Estimates, from a fitted model

For each compound: ML-estimated energy gap [eV]; ML-estimated Young's modulus [GPa]
SnO1.84S0.16: 3.11 190
Ag₂HgSe₄Si: 1.55 39.1
Pd₀.₂₅Zn₀.₇₅SiSe₃: 1.85 44.3
CdLa₂S₀.₃₇Se₃.₆₃: 2.09 65
Zn2OS (I-42d): 3.01 102
GaNaO₈Te₂: 3.48 156
Zn₀.₉₅Co₀.₀₅S: 3.42 86
rubidium tetrachloropalladate(II): 1.94 18.3